According to ML-DFT-r2SCAN, the Mg-Fe-Au-Ga compound Mg3FeAu2Ga3 [P-62m] has an abs. cross section per particle volume (small sphere in water, 700–1350 nm) of 3.57 μm²/μm³.

At the ML-DFT-r2SCAN level, yttrium silver zirconium silicide (Y2AgZrSi2) [Pmm2] shows a T_Debye of 371 K.

According to ML-DFT-r2SCAN, the Zr-Sc-Ga-Sn compound Zr5Sc3Ga4Sn2 [Cmc21] has a LSPR quality factor −ε′/ε″ (λ = 633 nm) of 0.03.

At the ML-DFT-r2SCAN level, Sc12Ga6Ag2Pd2Rh3 [C2/m] shows an ε_2^inter(1.5 eV) of 19.8.

According to ML-r²SCAN+rVV10 shifted to the HSE06 gap, O20H24N2 [P-1] has a threshold energy for direct absorption of 1 per micrometer of 4.81 eV.

According to ML-DFT-r2SCAN, AlGe3As2 [P1] has a T_Debye of 345 K.

At the ML-r²SCAN+rVV10 shifted to the HSE06 gap level, rubidium thallium aluminum chloride (RbTlAl2Cl8) [R-3] shows a n_∞ of 1.69.

At the ML-r²SCAN+rVV10 with HSE06 band edges level, the tetragonal In (101)/monoclinic Ag2SiS3 (001) interface (remark: this method failed a lab check) shows a Φ_Bp of 1.47 eV.

According to ML-DFT-r2SCAN, MnRu4Mg3 [P4/mmm] has a C44 of 101.6 GPa.

According to ML-r²SCAN+U, ScMo2P4O12 [C2] (for T = 300 K) has a heat-carrier mean free path (median) of 31.9 nm.

According to ML-r²SCAN+rVV10, the interface between Ru (0001) and IrO2 (101) (rutile type) (remark: this method failed a lab check) has a Young contact angle θ_Y of 88 °.

At the ML-DFT-r2SCAN level, niobium tin phosphide (Nb6SnP) [Pm-3] shows an imaginary dielectric function ε_2(633 nm) of 28.4.

At the ML-r²SCAN+rVV10 level, HI [Fm-3m] shows an energy offset between the first and second valence bands of 0.003 eV.

At the ML-r²SCAN+U level, iron scandium tantalum oxide (FeScTaO5) [Cmc21] (for T = 300 K) shows a C_v-weighted anharmonic phonon linewidth as % of frequency of 2.92.

According to ML-r²SCAN with spin–orbit coupling, sodium fluoride (NaF) [P63mc] has a band gap E_g including spin-orbit coupling (r2SCAN) of 6.69 eV.

At the ML-DFT-r2SCAN level, lanthanum erbium tin oxide (LaErSnO6) [P-31c] shows a mean sound velocity v_m of 3.02 km/s.